# Properties predicted by machine learning for materials that may not exist (not first-principles results)

formula & symmetry & case & method & remark & E(0/−) - E$_{VBM}$ [eV] \\
\hline
As$_{7}$Au$_{8}$NbO$_{32}$ & C2 & Au-on-As antisite (AuAs) & ML-DD-RSH-CAM & further charges may be stable & 2.77 \\
LiO$_{3}$RbZn$_{2}$ & P4$_{2}$/mnm & Rb vacancy (VRb) & ML-HSE & further charges may be stable & 0.28 \\
HfTe$_{3}$Tl$_{2}$ & C2 & Tl vacancy (VTl) & ML-HSE & further charges may be stable & 0.00 \\
Ag$_{2}$CoS$_{4}$Sn & I$\bar{4}$2m & Co-on-Sn antisite (CoSn) & ML-r2SCAN with HSE06 band edges & further charges may be stable & 0.63 \\
Lu2Sn2O7 & Fd-3m & Al on Sn's site & ML-r2SCAN with HSE06 band edges & further charges may be stable & 0.96 \\
zinc monoantimonide (ZnSb) & Pbca & Ge-for-Sb substitution (GeSb) & ML-r2SCAN with HSE06 band edges & further charges may be stable & 0.00 \\
Ag$_{2}$Ge$_{3}$Te$_{3}$ & R$\bar{3}$ & N-for-Te substitution (NTe) & ML-r2SCAN with HSE06 band edges & further charges may be stable & 0.01 \\
F$_{5}$HfRb & Cmce & Cr-for-Hf substitution (CrHf) & ML-HSE & further charges may be stable & 3.48 \\
Sr2GaNbO6 & I4/m & Li on Sr's site & ML-DD-RSH-CAM & further charges may be stable & 1.49 \\
Ag$_{2}$Cu$_{2}$GeSe$_{2}$Zn & Pmn2$_{1}$ & Cu vacancy (VCu) & ML-r2SCAN with HSE06 band edges & further charges may be stable & 0.02 \\
In3AlAs4 & P-43m & Mg on In's site & ML-r2SCAN with HSE06 band edges & further charges may be stable & 0.04 \\
FO$_{4}$TeTm & C2/m & O-on-F antisite (OF) & ML-r2SCAN with HSE06 band edges & further charges may be stable; 4f levels left out & 2.70 \\
Fe$_{2}$Si$_{3}$ & P$\bar{4}$c2 & Si vacancy (VSi) & ML-r2SCAN with HSE06 band edges & further charges may be stable & 0.30 \\
MgZn2N2 & P-3m1 & Li on Zn's site & ML-HSE & further charges may be stable & 0.00 \\
Ga$_{2}$GeMgN$_{4}$ & I$\bar{4}$2m & Ge vacancy (VGe) & ML-r2SCAN with HSE06 band edges & further charges may be stable & 2.38 \\
MoO$_{8}$Pb$_{2}$W & I$\bar{4}$ & N-for-O substitution (NO) & ML-HSE & further charges may be stable & 0.99 \\